Machine-learning estimates, not calculations

Q: What does ML-predicted HSE06 give for a complex of the vanadium interstitial and oxygen-site iodine in alpha-aluminum oxide (R-3c)?
A: The binding energy (positive if they attract) (I_O(-1) + vanadium_i(-1) → I_O–vanadium_i(-2)) is 1.01 eV.

Q: What does ML-estimated HSE06 give for Nb on Hf's site next to interstitial F in monoclinic HfO2 (P21/c)?
A: The binding energy (positive if they attract) (Fermi level at mid-gap) is 0.35 eV.